| formula | symmetry | theory | E<sub>f</sub> [eV atom⁻¹] |
|---|---|---|---|
| Sc<sub>3</sub>ZrNbSnB<sub>8</sub>Bi | P3m1 | ML-DFT-r2SCAN | -0.81 |
| Cs<sub>2</sub>InPuCl<sub>6</sub> | P2<sub>1</sub>/c | ML-r2SCAN+U | -2.13 |